## Zn₃Be₄B₁₂ (space group Pm3̄n)
ML-DFT (r2SCAN) results
v_F,rms: 7.46 ×10⁵ m/s

## Pt₂Ba₃Sb₄ (space group C2/m)
ML-r2SCAN+rVV10 results
v_F,rms: 4.07 ×10⁵ m/s

## Sc₂Ni₄LaAc₂ (space group Pmmn)
ML-DFT (r2SCAN) results
v_F,rms: 2.93 ×10⁵ m/s

## Sr₄SiGeIr₁₂Pd₂ (space group R3̄m)
ML-DFT (r2SCAN) results
v_F,rms: 2.84 ×10⁵ m/s

## Ga₂Zn₄Ca (space group Cmmm)
ML-DFT (r2SCAN) results
v_F,rms: 10.5 ×10⁵ m/s

## Fe₁₇Zr₂N₃ (space group R3̄m)
ML-DFT (r2SCAN) results
v_F,rms: 2.29 ×10⁵ m/s

## GaCu₆Pd (space group P6̄m2)
ML-DFT (r2SCAN) results
v_F,rms: 7.66 ×10⁵ m/s

## Sr₂MgGe₆Pt₆Rh₅ (space group Pmm2)
ML-DFT (r2SCAN) results
v_F,rms: 4.23 ×10⁵ m/s